Machine-learning estimates, not calculations

1. cubic K2PtCl6(111) with a hexagonal Zr3Al3C5(0001) overlayer: estimated r2SCAN+rVV10 (remark: this method failed a lab check: work of separation) interfacial work of separation 1.71 J m-2
2. orthorhombic ZrPtGe(001) with a tetragonal NbP(001) overlayer: estimated r2SCAN+rVV10 interfacial work of separation 4.1 J m-2
3. cubic ZrRu(100) with a cubic YMg(110) overlayer: estimated r2SCAN+rVV10 interfacial work of separation 4.4 J m-2
4. oP10-CrB4(101) with a cubic Co2MnSi(110) overlayer: estimated r2SCAN+rVV10 interfacial work of separation 3.77 J m-2
5. rhombohedral ZnTiO3(0001) with an orthorhombic CsS(010) overlayer: estimated r2SCAN+rVV10 interfacial work of separation 0.85 J m-2
6. β′-TaRu(101) with an orthorhombic W2C(111) overlayer: estimated r2SCAN+rVV10 interfacial work of separation 4.71 J m-2
7. fcc Pd(110) with a hexagonal ZrB2(0001) overlayer: estimated r2SCAN+rVV10 interfacial work of separation 5.44 J m-2
8. La(111) on Mo2N(101) (anti-anatase structure): estimated r2SCAN+rVV10 (remark: this method has passed no lab check, and failed one on pairs that react) interfacial work of separation 3.45 J m-2
9. rhombohedral Y6WO12(01-12) with a cubic NbN(100) overlayer: estimated r2SCAN+rVV10 (remark: this method failed a lab check: work of separation) interfacial work of separation 1.71 J m-2
10. tetragonal Zr5Te4(110) with a cubic ScSb(100) overlayer: estimated r2SCAN+rVV10 interfacial work of separation 0.81 J m-2
11. rhombohedral MgAl2Se4(0001) with a cubic K2PdCl6(111) overlayer: estimated r2SCAN+rVV10 interfacial work of separation 0.25 J m-2
12. rhombohedral La2GeI2(0001) with a trigonal La2O2S(0001) overlayer: estimated r2SCAN+rVV10 interfacial work of separation 0.24 J m-2
13. tetragonal Mo2B(001) with an orthorhombic YGe3(010) overlayer: estimated r2SCAN+rVV10 interfacial work of separation 4.61 J m-2
14. hexagonal Tm(0001) with a body-centered tetragonal In(101) overlayer: estimated r2SCAN+rVV10 interfacial work of separation 2.4 J m-2
15. loellingite FeAs2(010) with a bcc Li(100) overlayer: estimated r2SCAN+rVV10 (remark: this method failed a lab check: work of separation) interfacial work of separation 1.88 J m-2
16. orthorhombic LaGaO3(001) with a hexagonal HfB2(0001) overlayer: estimated r2SCAN+rVV10 (remark: this method failed a lab check: work of separation) interfacial work of separation 3.62 J m-2